Source of all values: a machine-learned model estimating the named method's output, not calculations or measurements. Some random noise has been added.

The table lists the surrogate HSE06 pair binding strength (energy by which the neutral pair lies below its separate neutral constituents) for an interstitial Al atom paired with an extra Al atom between lattice sites at nearest-neighbour distance in LaAlO3 (R-3c) as 0.23 eV.
Here the neutral binding energy (referenced to the two isolated neutral defects, positive if pairing is favoured) for substitutional La on the Ga site paired with Sb at a site normally held by Ga at nearest-neighbour distance in β-Ga2O3 is given by surrogate HSE06 as 0.0 eV.
Property: neutral-pair binding energy (positive when the pair is more stable than its separate neutral parts); system: a pair of adjacent defects in MoS2 (P63/mmc) comprising Sn occupying one Mo site and interstitial Cl; surrogate HSE06 value: 0.6 eV.
We report the surrogate HSE06 binding energy for a defect pair in hexagonal La2O3 with a single Li interstitial next to Sb on the O sublattice (remark: all defects neutral) as 3.5 eV.
For As on the Se sublattice and a single C atom replacing Se on neighbouring sites in monolayer MoSe2, we find the surrogate HSE06 binding energy (energy released when two neutral defects form a neutral pair) to be 0.62 eV.
Result for the Fe_i defect next to one S atom in an interstitial position in ZnS (F-43m) (remark: all defects neutral), surrogate HSE06 level, pairwise binding energy: 2.5 eV.
The surrogate HSE06 prediction for the complex binding energy (sum of the two neutral formation energies minus that of the neutral pair) of an added Cr atom on top of the layer immediately neighbouring a single Na atom replacing Mo in monolayer MoS2 is 6.4 eV.
Using surrogate HSE06, we find that the pair binding energy (energy of the isolated neutral defects minus that of the neutral pair) for the first-neighbour pair formed by Na at an interstitial site and substitutional Bi on the Sb site in zinc-blende GaSb is 0.1 eV.
